Estimated by a model fitted to DFT

## wurtzite GaN, complex formed by a substitutional selenium impurity at the nitrogen site and a lithium interstitial defect
surrogate hybrid DFT (HSE06) results
pairing energy for (Se_N-Liᵢ)²⁺ from Se_N¹⁺ + Liᵢ¹⁺ (energy released on pairing): -0.35 eV

## alpha-quartz SiO₂, complex formed by a substitutional nitrogen impurity at the oxygen site and an oxygen self-interstitial
ML-hybrid DFT (HSE06) results
pairing energy for (N_O-Oᵢ)²⁺ from N_O¹⁺ + Oᵢ¹⁺ (energy released on pairing): 1.85 eV

## 4H-SiC [P63mc], Ti on Si's site next to Ti on Si's site
ML-hybrid DFT (HSE06) results
pairing energy for neutral pair from neutral constituents (energy released on pairing): 0.11 eV